Machine-learning estimates, not calculations

| Formula | Functional | Remark | Work of separation [J/m²] |
|---|---|---|---|
| Sc3InN(110)/AgGaSe2(101) junction | ML-estimated r2SCAN+rVV10 | this method failed a lab check: work of separation | 2.08 |
| CuAl2(211)/YOF(01-12) junction | ML-estimated r2SCAN+rVV10 | this method failed a lab check: work of separation | 1.07 |
| Ir(111)/Nb3B4(001) junction | ML-estimated r2SCAN+rVV10 | - | 5.47 |
| VIr3(100)/TbMg(111) junction | ML-estimated r2SCAN+rVV10 | - | 4.19 |
| Li(111)/TiC(100) junction | ML-estimated r2SCAN+rVV10 | - | 1.79 |
| Pt3Ge2(001)/BaO(100) junction | ML-estimated r2SCAN+rVV10 | this method failed a lab check: work of separation | 1.14 |
| Zn2SnO4(011) [spinel (111)]/Sc2O2S(0001) junction | ML-estimated r2SCAN+rVV10 | - | 2.01 |
| Ge2ON2(110)/trigonal GeO2(10-10) junction | ML-estimated r2SCAN+rVV10 | - | 3.43 |
| Pt2Ge(10-11)/TiAl(101) junction | ML-estimated r2SCAN+rVV10 | - | 3.77 |
| Pm-3m KMgF3(100) on Fm-3m LiI(100) | ML-estimated r2SCAN+rVV10 | - | 0.4 |
| PdHg(111)/XeF3(11-1) junction | ML-estimated r2SCAN+rVV10 | this method failed a lab check: work of separation | 2.1 |
| Au(001)/AlN(10−10) (wurtzite structure) | ML-estimated r2SCAN+rVV10 | this method failed its lab check | 1.87 |
| Pm-3m PbTiO3(100) on P4/nmm CaHCl(001) | ML-estimated r2SCAN+rVV10 | - | 0.63 |
| Al(001)/ScB2(10−11) (aluminium diboride structure) | ML-estimated r2SCAN+rVV10 | this method has passed no lab check, and failed one on pairs that react | 2.52 |
| Ti(0001)/PbTe(110) junction | ML-estimated r2SCAN+rVV10 | this method failed a lab check: work of separation | 2.05 |
| P63/mmc RhTe(10-11) on Fm-3m BaO(100) | ML-estimated r2SCAN+rVV10 | this method failed a lab check: work of separation | 0.89 |
| P-6m2 WC(11-20) on P6/mmm ThIr5(10-10) | ML-estimated r2SCAN+rVV10 | - | 5.49 |
| Pm-3m NbRh3(110) on P213 PtAl(110) | ML-estimated r2SCAN+rVV10 | - | 4.25 |
| P2/c YTaO4(001) on Pm-3m SrMnO3(100) | ML-estimated r2SCAN+rVV10 | - | 2.26 |
| cubic TaN(100)/La2BiO2(103) junction | ML-estimated r2SCAN+rVV10 | - | 1.51 |
| BaPd(010)/HoTl(110) junction | ML-estimated r2SCAN+rVV10 | - | 1.21 |
| RuAl(110)/MgWO4(−111) (wolframite structure) | ML-estimated r2SCAN+rVV10 | this method failed a lab check: a work of adhesion's change between two substrates | 1.24 |
| ZrC(100)/MgTa2O6(100) junction | ML-estimated r2SCAN+rVV10 | this method failed a lab check: work of separation | 0.76 |
| Pt3Sn(111)/Si-terminated CoSi(111) (FeSi structure) | ML-estimated r2SCAN+rVV10 | this method has passed no lab check, and failed one on pairs that react | 3.26 |
| YVO4(110)/SrCaSn(100) junction | ML-estimated r2SCAN+rVV10 | - | 0.92 |
| Co2MnGe(111)/Rh(100) junction | ML-estimated r2SCAN+rVV10 | - | 5.02 |
| P-6m2 NbN(10-10) on F-43m SiC(100) | ML-estimated r2SCAN+rVV10 | this method failed a lab check: work of separation | 2.48 |
| c-BN(110)/ScPtSb(100) junction | ML-estimated r2SCAN+rVV10 | - | 0.93 |
| Co2MnGe(100)/Ag(100) junction | ML-estimated r2SCAN+rVV10 | - | 3.26 |
| YGa2(10-11)/Li2O(111) junction | ML-estimated r2SCAN+rVV10 | this method failed a lab check: work of separation | 0.68 |
| TaB(010)/WB(001) junction | ML-estimated r2SCAN+rVV10 | - | 7.06 |
| Fm-3m Ir(111) on I4/mmm Pt2Si(112) | ML-estimated r2SCAN+rVV10 | - | 3.77 |